ZnGa2O4 (Imma, No. 74), aluminum dopant on a zinc site (Al_Zn) by ML-HSE06 (remark: further charges may be stable) -> (+/0) charge transition level above the VBM 3.3 eV
HgZnP2O7 (C2, No. 5), oxygen vacancy (V_O), at the chemical potential limit most favorable to the defect by ML-r²SCAN with HSE06 band edges (remark: further charges may be stable) -> defect formation enthalpy with the Fermi energy at midgap 1.6 eV
Ra3MgSb2O9 (P21/m, No. 11) by ML-r²SCAN -> m_e* 0.4 m_0
Ca3Y2Zn2Sn5 (Immm, No. 71) by ML-r²SCAN -> mean linear CTE at 300 K 15 ×10⁻⁶ K⁻¹